Surrogate-model predictions

surrogate r2SCAN+rVV10 gives Fm-3m Cu(100) on P-62m Pt2Ge(10-10) an interfacial work of separation of 3.3 J m⁻².
surrogate r2SCAN+rVV10 predicts that the Ta3Al2C(110) [P4_132]/Nb3Se4(10-10) [P6_3/m] interface has an interfacial work of separation of 2.3 J m⁻².
surrogate r2SCAN+rVV10 predicts that the W2C(101) [Pbcn]/InSe(0001) [R3m] interface (remark: this method failed a lab check: work of separation) has an interfacial work of separation of 1.9 J m⁻².
surrogate r2SCAN+rVV10 gives the Nb3B4(001) [Immm]/Ni3N(10-11) [P6_322] interface an interfacial work of separation of 5.1 J m⁻².
surrogate r2SCAN+rVV10 predicts that the PtS(101) [P4_2/mmc]/SrGeO3(10-1) [C2/c] interface has an interfacial work of separation of 0.7 J m⁻².
surrogate r2SCAN+rVV10 gives P63/m Nb3Te4(10-10) on C2/c Ta6S(100) an interfacial work of separation of 1.9 J m⁻².
surrogate r2SCAN+rVV10 predicts that Fm-3m Al(100) on Pm-3m ScPt(111) has an interfacial work of separation of 3 J m⁻².
surrogate r2SCAN+rVV10 predicts that the Co2MnGe(111) [Fm-3m]/NiB(010) [Cmcm] interface has an interfacial work of separation of 4 J m⁻².
surrogate r2SCAN+rVV10 gives I4/mmm Gd2BiO2(001) on Fm-3m Ac(110) an interfacial work of separation of 2.6 J m⁻².
surrogate r2SCAN+rVV10 predicts that P63mc CdS(11-20) on I4/mmm BaO2(110) has an interfacial work of separation of 0.5 J m⁻².
surrogate r2SCAN+rVV10 gives the NdZn(110) [Pm-3m]/Xe(110) [Fm-3m] interface (remark: this method failed a lab check: work of separation) an interfacial work of separation of 0.3 J m⁻².
surrogate r2SCAN+rVV10 predicts that Ti(0001) on Pd-ended PdCoO2(0001) (delafossite structure) (remark: this method has passed no lab check, and failed one on pairs that react) has an interfacial work of separation of 6.6 J m⁻².
surrogate r2SCAN+rVV10 gives Fm-3m CrN(100) on P42/ncm AuBr(001) an interfacial work of separation of 0.5 J m⁻².
surrogate r2SCAN+rVV10 gives the YIr2(110) [Fd-3m]/Au2O3(010) [Fdd2] interface (remark: this method failed a lab check: work of separation) an interfacial work of separation of 3.9 J m⁻².
surrogate r2SCAN+rVV10 gives R-3m Y2C(10-14) on Pbcn V2C(110) an interfacial work of separation of 3 J m⁻².
surrogate r2SCAN+rVV10 gives the Mo3Ga(110) [Pm-3n]/CuInS2(101) [I-42d] interface (remark: this method failed a lab check: work of separation) an interfacial work of separation of 3 J m⁻².